Values estimated by a neural network for materials that may not exist (not calculations)

When MgIr2 on GaAs(001) is calculated with ML-r²SCAN, the interface energy E_int is 0.65 J/m2.
When BaWO3 in R-3m, rhombohedral is calculated with ML-r²SCAN, the rigidity modulus is 68 GPa.
We ran ML-r²SCAN on ordered BaNi3Te1.6Se2.4 in R-3, rhombohedral (remark: without LO-TO splitting) and found that its maximum zone-center phonon frequency (no LO-TO splitting) is 267 cm^-1.
When YAB in R32, rhombohedral is calculated with ML-r2SCANh, the static εr is 10.1.
We ran ML-r²SCAN on a neutral vacant antimony site in SrPd2Sb2 in I4/mmm, tetragonal (Sb-rich regime) and found that its defect formation energy is 1.53 eV.
When a crystalline Hf3TaN4 gate on alumina is calculated with ML-r²SCAN (remark: a learned potential made the glass), the work of separation W_sep without relaxation is 0.98 J/m2.
We ran ML-r²SCAN on the gallium arsenide (001)/niobium-tin interface and found that its interface energy E_int is 0.53 J/m2.
We ran ML-r²SCAN on Sr5Ga2Au in I4/mcm, tetragonal and found that its B0 is 26.2 GPa.
When a (100) slab of NaSrW2O6 in P4/mmm, tetragonal is calculated with ML-r2SCAN+rVV10, the surface energy per unit area is 1.57 J/m2.
We ran ML-r²SCAN on SrLaPt2 in P4/mmm, tetragonal and found that its predicted energy band gap is 0.00 eV.
When C7H18N2 in Cmc2_1, orthorhombic is calculated with ML-r²SCAN, the CBM effective mass is 1.56 m_0.
When Ba3MgGeN4 in Pnna, orthorhombic is calculated with ML-r²SCAN, the isotropic average of the lattice thermal conductivity tensor at 300 K without isotopic disorder (phonon Boltzmann equation, r2SCAN meta-GGA) is 2.41 W/(m·K).